Machine-learning estimates, not calculations

{"compound": "Fm-3m Ac(110) on Pmn21 TaIrTe4(001)", "method": "surrogate r²SCAN+rVV10", "work of separation [J/m2]": 1.2}
{"compound": "K(110) on Ti2N(101) (anti-rutile structure)", "method": "surrogate r²SCAN+rVV10", "remark": "this method has passed no lab check, and failed one on pairs that react", "work of separation [J/m2]": 0.8}
{"compound": "PdAs2(110) [Pa-3] on a Hf2Te(100) [C2/m] substrate", "method": "surrogate r²SCAN+rVV10", "work of separation [J/m2]": 1.7}
{"compound": "ThTe(111) [Pm-3m] on a Li2AgSb(110) [F-43m] substrate", "method": "surrogate r²SCAN+rVV10", "remark": "this method failed a lab check: work of separation", "work of separation [J/m2]": 1.4}
{"compound": "Fm-3m YP(100) on Pnnm PtGe2(110)", "method": "surrogate r²SCAN+rVV10", "work of separation [J/m2]": 1.2}
{"compound": "V(110) [Im-3m] on a Na2Se(111) [Fm-3m] substrate", "method": "surrogate r²SCAN+rVV10", "remark": "this method failed a lab check: work of separation", "work of separation [J/m2]": 0.7}
{"compound": "NbB2(11-20) [P6/mmm] on a MoO2(10-1) [P21/c] substrate", "method": "surrogate r²SCAN+rVV10", "work of separation [J/m2]": 1.9}
{"compound": "CuAu(101) on CaMoO4(112)", "method": "surrogate r²SCAN+rVV10", "remark": "this method failed a lab check: a work of adhesion's change between two substrates", "work of separation [J/m2]": 0.5}